{"compound": "YSi2N3", "space_group": "Pnna", "system": "(111) surface", "method": "ML-r2SCAN", "valence band maximum below the vacuum level [eV]": 4.3}
{"compound": "Ac3Ag3Bi4(211)", "space_group": "I-43d", "method": "ML-r2SCAN", "valence band maximum below the vacuum level [eV]": 4.0}
{"compound": "ZnIn2SnO6", "space_group": "P-3m1", "system": "(10-11) surface", "method": "ML-r2SCAN", "valence band maximum below the vacuum level [eV]": 6.6}
{"compound": "Ba3Sb2Pb5S11(021)", "space_group": "C2/m", "method": "ML-r2SCAN", "valence band maximum below the vacuum level [eV]": 4.6}
{"compound": "NaSnP(10-17)", "space_group": "R3m", "method": "ML-r2SCAN+rVV10", "valence band maximum below the vacuum level [eV]": 3.7}
{"compound": "PbSiO3(100)", "space_group": "Pm-3m", "method": "ML-r2SCAN", "valence band maximum below the vacuum level [eV]": 5.1}
{"compound": "Sr5Y4MgSe12(10-14)", "space_group": "P-3c1", "method": "ML-r2SCAN+rVV10", "valence band maximum below the vacuum level [eV]": 5.0}
{"compound": "Tl3Fe2S4", "space_group": "Pnma", "system": "(001) surface", "method": "ML-r2SCAN", "valence band maximum below the vacuum level [eV]": 4.5}
{"compound": "SiAsN3(010)", "space_group": "Cc", "method": "ML-r2SCAN", "valence band maximum below the vacuum level [eV]": 6.1}
{"compound": "KScSe2(20-25)", "space_group": "R-3m", "method": "ML-r2SCAN+rVV10", "valence band maximum below the vacuum level [eV]": 4.7}
{"compound": "Na2SnO3(131)", "space_group": "C2/c", "method": "ML-r2SCAN", "valence band maximum below the vacuum level [eV]": 5.3}
{"compound": "LaFeTeS6", "space_group": "P312", "system": "(2-1-12) surface", "method": "ML-r2SCAN", "valence band maximum below the vacuum level [eV]": 5.6}